About these data: all values are estimated by a machine-learned model of the named method and are neither calculated nor measured. Some random noise has been added.

The entry for the Cl-Co pair (Cl_{i}–Co_{i}) in monoclinic Ga2O3 records the ML-predicted HSE06 hybrid DFT binding energy (neutral defects, positive if bound) as 2.8 eV.
The entry for Rh (001) on β-gallia-type Ga2O3 (100) with nitrogen at 0.56 monolayer coverage where the two meet (remark: not checked against measurements) records the ML-predicted r2SCAN meta-GGA film-substrate work of separation (including relaxation, with the impurity remaining on the surface where it is more stable) as 0.4 J m⁻².
Note that the ML-predicted HSE06 hybrid DFT pair binding energy (isolated defects minus complex) for neutral pair from neutral constituents for B on Ge's site next to interstitial Fe in diamond-cubic Ge (Fd-3m) is 1.1 eV.
ML-predicted r2SCAN meta-GGA | Cu (111) on LiNbO3 (11-20) with hydrogen at an areal density of 13.5 nm^-2 where the two meet (remark: not checked against measurements) | interfacial work of separation (both surfaces relaxed, impurity retained by the one that binds it more strongly) | 0.11 J m⁻²
Note on the TiN/Si (110) heterointerface hosting germanium on the Si sublattice (remark: an idealized interface): best-site segregation energy (interface minus semiconductor interior) with ML-predicted r2SCAN meta-GGA is -0.06 eV.
The ML-predicted r2SCAN meta-GGA functional places the interface segregation energy for an interface between VNi3 and Si (110) containing boron on a host lattice site (remark: an idealized interface) at -0.49 eV.
Here the pair binding energy (neutral pair from neutral constituents, energy cost of separating the pair) for V_O-Co_La in rhombohedral lanthanum aluminum oxide is given by ML-predicted HSE06 hybrid DFT as 1.8 eV.
For the complex formed when one zirconium atom in an interstitial position joins a vacancy decorated with two Si on adjacent substitutional sites in diamond-cubic Ge (Fd-3m), the trapping energy (energy released when the neutral cluster binds one more neutral interstitial) at the ML-predicted HSE06 hybrid DFT level of theory is about 3.21 eV.
